| Compound | Theory | Remark | Work of separation [J/m²] |
|---|---|---|---|
| Tl(0001) on W-ended W2B(001) (CuAl2 structure) | ML-r2SCAN+rVV10 | this method failed a lab check | 2.2 |
| Al(111)/O-terminated PtCoO2(0001) interface | ML-r2SCAN+rVV10 | this method failed a lab check | 4.0 |
| Pd(001)/Al-terminated Nb2AlC(0001) interface | ML-r2SCAN+rVV10 | this method failed a lab check | 5.0 |
| CuZn(110) on Mo2B(101) (CuAl2 structure) | ML-r2SCAN+rVV10 | this method failed a lab check | 3.6 |
| Ag(001)/TaSi2(10−11) interface | ML-r2SCAN+rVV10 | this method failed a lab check | 2.3 |
| In(101) on Mo-ended SrMoO3(001) (cubic perovskite structure) | ML-r2SCAN+rVV10 | this method failed a lab check | 1.1 |
| Sn(100)/baddeleyite-type ZrO2(001) interface | ML-r2SCAN+rVV10 | this method failed a lab check | 0.6 |
| Pd(001)/C54-type TiSi2(001) interface | ML-r2SCAN+rVV10 | this method failed a lab check | 4.8 |
| Nb(110)/SrF2(110) interface | ML-r2SCAN+rVV10 | this method failed a lab check | 0.7 |
| Ga(010)/Li3PO4(010) interface | ML-r2SCAN+rVV10 | this method failed a lab check | 0.3 |
| Cr(110)/TiSi-terminated Ti5Si3(0001) interface | ML-r2SCAN+rVV10 | this method failed a lab check | 3.7 |
| Cu3Au(111) on VSi-ended V3Si(001) (A15 structure) | ML-r2SCAN+rVV10 | this method failed a lab check | 3.4 |
| TiN(001)/V-terminated V2AlC(0001) interface | ML-r2SCAN+rVV10 | this method failed a lab check | 3.1 |
| Ir(111)/LiF(110) interface | ML-r2SCAN+rVV10 | this method failed a lab check | 0.6 |
| CuPd(110) on B-ended ReB2(0001) (rhenium diboride structure) | ML-r2SCAN+rVV10 | this method failed a lab check | 3.0 |
| Al(001)/B-terminated TiB2(0001) interface | ML-r2SCAN+rVV10 | this method failed a lab check | 3.6 |